# ML estimates for materials that may not exist

Sn3Nb2O7F18 (#194)
functional: ML-r2SCAN+rVV10
F_vib including zero-point energy at 298 K: 18 meV/atom

Sc2TiC2 (P3m1)
functional: ML-r²SCAN
magnetic moment per atom: 0.005 μB/atom

ZnAl2O4(111)/Nd2O2S(0001) interface
functional: ML-r2SCAN+rVV10
interface dipole barrier: -0.73 eV

Mg2Au6Ga5 (Pm-3)
functional: ML-r²SCAN
reflectance at the local minimum of the reflection spectrum: 67.3 %

Cu5NiIr10Pt4 (R3)
functional: ML-r²SCAN
elastic constant C33: 437 GPa

Sm7BC9N20 (#167)
functional: ML-r2SCAN shifted to the HSE06 gap
optical absorption edge at 1 μm⁻¹ (direct transitions only): 4.63 eV

K2HgUI6 (R3), Ba on K's site, in the growth that favours it most
functional: ML-r2SCAN+rVV10 with HSE06 band edges
remark: further charges may be stable
charge-state +1 formation energy (E_F at the VB maximum): -0.68 eV

Sr2Mg6Zr9Ni6Ge16 (R3m)
functional: ML-r²SCAN
real part ε_1 of the complex permittivity for 633 nm light: 7.0